Na$_5$Y$_3$Bi$_2$O$_{10}$ in C2/m by ML-DFT-HSE06 => estimated bandgap 3.47 eV
BaBiSe$_2$F in P$\bar{1}$ by ML-DD-RSH-CAM with spin-orbit coupling => estimated bandgap 1.58 eV